Learned estimates of DFT results

CuTaVSe4 (Imma) / ML-r2SCAN meta-GGA / largest magnetic moment from the spin density integrated over an atomic sphere 2.1 Bohr magnetons
InNi₂SrGe (C2/m, No. 12) / ML-r2SCAN meta-GGA / modulus of elasticity in tension 85 GPa
CaH3SCl3 (Cm) / ML-r2SCAN+SOC / linear-in-k valence-band spin-splitting parameter 0.085 eV Å
Ca3LaPt8 (R3m) / ML-r2SCAN meta-GGA / volume-normalised absorption cross-section of a small spherical particle in water over 400–700 nm 18 μm²/μm³